Machine-learning estimates, not calculations

{"compound": "monoclinic HfO2", "space_group": "P21/c", "system": "Br on O's site next to Mg on Hf's site", "method": "estimated HSE06", "E_bind for neutral defects (> 0 is attractive) [eV]": 5.52}
{"compound": "wurtzite GaN", "space_group": "P6_3mc, No. 186", "system": "As–Br complex (As_N–Br_N)", "method": "ML-estimated HSE06", "E_bind for Fermi level at the conduction band minimum (> 0 is attractive) [eV]": 0.17}